BaTiO2S (space group P4mm) by ML-r2SCAN shifted to the HSE06 gap => α_dir(589 nm) 0.0 per μm
triclinic Mg2InO3Cl (space group No. 2) by ML-r2SCAN shifted to the HSE06 gap => α_dir(589 nm) 0.0 per μm
NiTi11O24 (space group Pmma) by ML-r2SCAN+U shifted to the HSE06 gap => α_dir(589 nm) 0.1 per μm
triclinic C16H26La2N2O8 (space group No. 1) by ML-r2SCAN+rVV10 shifted to the HSE06 gap => α_dir(589 nm) 0.0 per μm
Bi2TeSe2 (space group R-3m) by ML-r2SCAN shifted to the HSE06 gap+SOC => α_dir(589 nm) 64.2 per μm
rhombohedral Rb4YSc3S8 (space group No. 166) by ML-r2SCAN+rVV10 shifted to the HSE06 gap => α_dir(589 nm) 0.0 per μm
SrCr2O7 (space group C2/c) by ML-r2SCAN shifted to the HSE06 gap => α_dir(589 nm) 0.0 per μm
triclinic B18H15N5O (space group No. 2) by ML-r2SCAN+rVV10 shifted to the HSE06 gap => α_dir(589 nm) 0.0 per μm
monoclinic GdErBr6 (space group No. 5) by ML-r2SCAN+rVV10 shifted to the HSE06 gap => α_dir(589 nm) 0.0 per μm
monoclinic Hg5CaO6 (space group No. 12) by ML-r2SCAN shifted to the HSE06 gap => α_dir(589 nm) 0.1 per μm
tetragonal Ba4SbSe2Br (space group No. 139) by ML-r2SCAN+rVV10 shifted to the HSE06 gap => α_dir(589 nm) 9.0 per μm
monoclinic YBiS3 (space group No. 11) by ML-r2SCAN shifted to the HSE06 gap+SOC => α_dir(589 nm) 2.4 per μm
monoclinic Ce4NpTi2Tl6Cr4S22 (space group No. 7) by ML-r2SCAN shifted to the HSE06 gap => α_dir(589 nm) 2.7 per μm
tetragonal Ba5Yb8Cu4O21 (space group No. 87) by ML-r2SCAN shifted to the HSE06 gap => α_dir(589 nm) 0.0 per μm
monoclinic YBi3Se6 (space group No. 11) by ML-r2SCAN+rVV10 shifted to the HSE06 gap => α_dir(589 nm) 7.7 per μm
triclinic LaBi7Se12 (space group No. 2) by ML-r2SCAN shifted to the HSE06 gap => α_dir(589 nm) 14.5 per μm
monoclinic La2ScGaO6 (space group No. 14) by ML-r2SCAN+U shifted to the HSE06 gap => α_dir(589 nm) 0.0 per μm
monoclinic Ca2NpPuO6 (space group No. 14) by ML-r2SCAN shifted to the HSE06 gap => α_dir(589 nm) 0.0 per μm
rhombohedral NaAg2RhF6 (space group No. 148) by ML-r2SCAN shifted to the HSE06 gap => α_dir(589 nm) 0.0 per μm
orthorhombic Cs13Cu6Pb3I7Br6Cl12 (space group No. 63) by ML-r2SCAN shifted to the HSE06 gap+SOC => α_dir(589 nm) 0.0 per μm
triclinic C5H12Cl2N4OMg (space group No. 2) by ML-r2SCAN+rVV10 shifted to the HSE06 gap => α_dir(589 nm) 0.0 per μm
rhombohedral BaZn4O8 (space group No. 166) by ML-r2SCAN+U shifted to the HSE06 gap => α_dir(589 nm) 0.0 per μm
monoclinic LaMnF7 (space group No. 14) by ML-r2SCAN+U shifted to the HSE06 gap => α_dir(589 nm) 0.0 per μm
cubic Fr4HF3 (space group No. 221) by ML-r2SCAN shifted to the HSE06 gap => α_dir(589 nm) 0.0 per μm